# Machine-learning estimates for known or invented materials (not first-principles results)

ML-r2SCAN with HSE06 band edges run on film of Ta2Co on 6H-SiC(0001) (remark: this method failed a lab check) finished: Schottky barrier height for electrons = 0.93 eV